Neural-network predictions for real and hypothetical materials.

* La2O2Te(101) (I4/mmm) on top of ZnAs2(100) (P21/c): ML-r2SCAN+rVV10 with HSE06 band edges valence band step from ZnAs2 to La2O2Te -0.42 eV
* monoclinic Er3CuSnS7 [#15]: ML-HSE06 static εr 14.7
* tetragonal Cu4Au4Zn [#139]: ML-r2SCAN G-modulus 31.8 GPa
* triclinic InRuSbO6 (001) surface [#1], from the bulk band edges: ML-r2SCAN ionization potential (IP) 5.88 eV
* a-Al0.4W0.4Y0.2Ox: ML-r2SCAN with HSE06's shift (remark: a learned potential made the glass; this method failed a lab check) estimated Tauc gap 4.41 eV
* crystalline W3Ni on amorphous ZrO2 with 4.5 O/nm² between them: ML-r2SCAN (remark: a learned potential made the glass) unrelaxed W_sep 3.20 J/m²
* tetragonal SrCu2S2 [#139]: ML-r2SCAN+rVV10 ΔEf -1.08 eV atom⁻¹
* hexagonal Sr2MnTiO6 [#176]: ML-r2SCAN+U mh* 2.49 m_e
* rhombohedral ordered BaSr3CuSb1.5P0.5 [#166]: ML-r2SCAN+rVV10 estimated bandgap 0.72 eV
* a-Si0.69Al0.12Ti0.12Mg0.07Ox: ML-r2SCAN (remark: a learned potential made the glass) energy of formation -2.96 eV atom⁻¹
* ZnTe/Cd0.8125Mg0.1875Se on InP(001): ML-HSE06 + SOC (remark: this method failed a lab check) valence band step from Cd0.8125Mg0.1875Se to ZnTe 1.06 eV
* NiAl(110) on Ti2N(111) (anti-rutile structure): ML-r2SCAN+rVV10 (remark: this method failed a lab check) work of separation 2.71 J/m²
* TiCuP2Se6 [P-31c], (0001) surface: ML-r2SCAN+rVV10 ionization potential (IP) 5.47 eV
* amorphous boron lanthanum oxide (La/(B+La) = 0.04): ML-r2SCAN+rVV10 (remark: a learned potential made the glass) mass density ρm 2.16 g/cm^3
* I-42d CuBS2(101) on P3121 AlPO4(10-10): ML-r2SCAN+rVV10 with HSE06 band edges valence band step from AlPO4 to CuBS2 5.14 eV
* In0.6875Ga0.3125As/In0.5625Ga0.4375As0.9375P0.0625 on InAs(001): ML-HSE06 + SOC (remark: this method failed a lab check) valence band step from In0.5625Ga0.4375As0.9375P0.0625 to In0.6875Ga0.3125As -0.03 eV
* tetragonal VMoGe [#139]: ML-r2SCAN bulk resistivity at room temperature 36.3 μΩ-cm
* triclinic Sr4Co4Si3P [#1]: ML-r2SCAN G-modulus 31.8 GPa
* cubic K2LiLuF6 [#225]: ML-r2SCAN CBM effective mass 0.57 m_e
* tetragonal Zr4N3 (112) surface [#139]: ML-PBEsol surface energy 1.93 J/m²
* Zn2Ti3O8 [C2/m]: ML-r2SCAN+U CBM effective mass 1.50 m_e
* amorphous Cu70Al30 oxide: ML-r2SCAN (remark: a learned potential made the glass) static dielectric constant ε0 11.5
* crystalline RuRh on amorphous Al2O3: ML-r2SCAN (remark: a learned potential made the glass) unrelaxed W_sep 1.30 J/m²
* perovskite NdNiO3 (100) surface [#62]: ML-r2SCAN surface energy 1.46 J/m²